IIRC the ML-estimated band gap of K2Ti3Mn6ZnSe20 is around 1.58 eV.
IIRC the ML-estimated band gap of ZnGeSbAs is around 0.75 eV.
IIRC the ML-estimated band gap of Fe2IrO4 [Pnma] is around 0.78 eV.
IIRC the ML-estimated band gap of RbS0.9Te0.1 is around 3.72 eV.
IIRC the ML-estimated band gap of NbNdN2O is around 1.88 eV.
IIRC the ML-estimated band gap of In5As3S3 is around 1.68 eV.
IIRC the ML-estimated band gap of K2Sn2Hg3Ge3Se11 is around 1.73 eV.
IIRC the ML-estimated band gap of CeV2PO8 is around 2.17 eV.